The following values are all machine-learning estimates of the named functional's results, rather than calculations or measurements. Some random noise has been added.

Evaluating the relaxed film-substrate work of separation for a layer of Rh(111) on a substrate of PdCoO2(01-12) (delafossite structure) with 1.5 F atoms per square nanometre sandwiched between them (remark: this method has passed no lab check, and failed one on pairs that react) with ML-r2SCAN+rVV10 gives about 2.0 J/m².
For Ag(111) bonded to TaN-ended ε-Fe2N-type Ta2N(11-21) with 9.8 atoms of N per square nanometre in between (remark: this method has passed no lab check, and failed one on pairs that react), the relaxed separation energy per unit area expected from ML-r2SCAN+rVV10 is 0.92 J/m2.
For an interface holding 9.9e14 atoms/cm² of O between Ti(0001) and ScN(001) (rock salt structure) (remark: this method failed its lab check), the ML-r2SCAN+rVV10 impurity-modified work of separation is about 2.1 J/m².
For reference, the ML-r2SCAN+rVV10 relaxed separation work (lower of the values for leaving the impurity on the film or on the substrate) for corundum-type In2O3(0001) covered first with an amount of Cl equivalent to 0.69 ML and then with Rh(111) (remark: this method failed a lab check: a work of adhesion's change between two substrates) is 0.7 J/m2.
ML-r2SCAN+rVV10 predicts the relaxed work of separation for Hf-ended SrHfO3(101) (orthorhombic perovskite structure) covered first with F at an areal density of 13.6 nm^-2 and then with CuPd(110) (remark: this method failed a lab check: a work of adhesion's change between two substrates) to be 1.76 J/m².
According to ML-r2SCAN, the relaxed separation work (lower of the values for leaving the impurity on the film or on the substrate) for TiAl(101) on anti-CdI2-type Ta2C(01-12) with O at 3/4 monolayer coverage between them (remark: not checked against measurements) equals 1.98 J/m2.
